ML-r²SCAN+rVV10 gives Bi–Ti–N–H glass (41 at.% Bi, 31 at.% Ti, 22 at.% N and 6 at.% H, mass density 2.388 g cm⁻³) (remark: a learned potential made the glass) a Young's modulus of elasticity of 69 GPa.

ML-r²SCAN+rVV10 gives GaSiOx glass (Ga:Si = 62:38) (remark: a learned potential made the glass) a Young's modulus of elasticity of 80 GPa.